Estimates, from a fitted model

At 300 K, La9V2Ga3O23 has an ML-estimated static dielectric constant of 20.1.